Machine-learned estimates follow: all values approximate what the named method would give, and none is a calculation or measurement. Some random noise has been added.

ML-HSE06 puts the neutral binding energy (referenced to the two isolated neutral defects, positive if pairing is favoured) for a defect pair in monolayer WSe2 with a single Fe adatom next to substitutional Sn on the W site at about 2.8 eV.
Result for the nearest-neighbour pair of Sb substituting for O and the Co_i defect in ZnO, ML-HSE06 level, neutral binding energy (referenced to the two isolated neutral defects, positive if pairing is favoured): 2.63 eV.
The ML-HSE06 result for the defect binding energy (pair and separate parts all uncharged, positive means bound) of a defect pair in monolayer MoSe2 with a single C atom replacing Se next to the Mo adatom is about 1.79 eV.
The ML-HSE06 number for the defect binding energy (pair and separate parts all uncharged, positive means bound) of a pair of adjacent defects in GaP comprising the Cu-on-Ga substitution and a single O atom replacing P is about 1.8 eV.
Q: What is the ML-HSE06 binding energy (cost of moving the two defects far apart, all species neutral) for the nearest-neighbour configuration of the N-on-S substitution and the Hf interstitial in bulk 2H-MoS2? A: about 2.7 eV.
The table lists the ML-HSE06 binding energy (separated minus paired, all defects neutral) for Mg at a site normally held by Sr paired with Fe at a site normally held by Ti at nearest-neighbour distance in SrTiO3 (I4/mcm) as 0.6 eV.
